ML-r²SCAN predicts that neutral V(O) in Ba4CaO5 (No. 87) has a change in net magnetic moment per vacancy of 0.011 μB.
ML-HSE06 predicts that neutral V(O) in tetragonal TaO(PO4) has a change in net magnetic moment per vacancy of -0.002 μB.
ML-r²SCAN gives a neutral Mn vacancy in MnNiRh2 (P42/mmc) a change in net magnetic moment per vacancy of 2.712 μB.
ML-r²SCAN gives neutral V(Se) in AgInGeSe4 (No. 82) a change in net magnetic moment per vacancy of 0.002 μB.
ML-r²SCAN gives neutral V(N) in Hf2Sc2N3 (No. 12) a change in net magnetic moment per vacancy of 0.001 μB.
ML-r²SCAN gives a neutral Cu vacancy in Lu2Cu2In (P4/mbm) a change in net magnetic moment per vacancy of 0.001 μB.
ML-r²SCAN gives neutral V(Ge) in Ge14Ga13 (No. 221) a change in net magnetic moment per vacancy of -0.001 μB.
ML-HSE06 predicts that neutral V(O) in ZrSnO4 (No. 65) has a change in net magnetic moment per vacancy of 0.001 μB.
ML-r²SCAN predicts that neutral V(O) in Hf2ZrPb3O9 (No. 74) has a change in net magnetic moment per vacancy of -0.001 μB.
ML-r²SCAN+rVV10 gives neutral V(Rb) in RbPrTe2 (No. 166) (remark: 4f moments left out) a change in net magnetic moment per vacancy of 0.226 μB.
ML-r²SCAN+rVV10 predicts that neutral V(Mn) in Mn9P2Se6 (No. 44) has a change in net magnetic moment per vacancy of 3.328 μB.
ML-r²SCAN predicts that a neutral Ag vacancy in Ag2HgSiS4 (Pc) has a change in net magnetic moment per vacancy of -0.001 μB.
ML-r²SCAN predicts that neutral V(N) in ZnTi4N3 (No. 194) has a change in net magnetic moment per vacancy of -0.001 μB.
ML-r²SCAN gives neutral V(Fe) in FeW3 (No. 139) a change in net magnetic moment per vacancy of -1.210 μB.
ML-r²SCAN+rVV10 gives a neutral Te vacancy in KTm2AgTe4 (Cmcm) (remark: 4f moments left out) a change in net magnetic moment per vacancy of -0.002 μB.
ML-r²SCAN gives neutral V(O) in LiLa2HO3 (No. 71) a change in net magnetic moment per vacancy of 0.000 μB.
ML-r²SCAN predicts that a neutral N vacancy in ZrCo8Sn3N3 (Pmmm) has a change in net magnetic moment per vacancy of 0.120 μB.
ML-r²SCAN+rVV10 gives a neutral Bi vacancy in RbBiS2 (P21/c) a change in net magnetic moment per vacancy of 0.998 μB.
ML-r²SCAN gives neutral V(Se) in RbCl2Se3 (No. 166) a change in net magnetic moment per vacancy of -0.003 μB.
ML-r²SCAN predicts that neutral V(O) in Sc2Ti2O7 (No. 12) has a change in net magnetic moment per vacancy of 0.001 μB.
ML-r²SCAN gives neutral V(O) in Rb2MgO4 (No. 88) a change in net magnetic moment per vacancy of -0.027 μB.
ML-r²SCAN gives neutral V(O) in Hf3O3N2 (No. 63) a change in net magnetic moment per vacancy of 0.000 μB.
ML-r²SCAN predicts that neutral V(Dy) in DyTh3Pd12 (No. 123) (remark: 4f moments left out) has a change in net magnetic moment per vacancy of 0.003 μB.
ML-r²SCAN predicts that neutral V(Ag) in Li3Ag4Mg6In7S20 (No. 82) has a change in net magnetic moment per vacancy of 0.003 μB.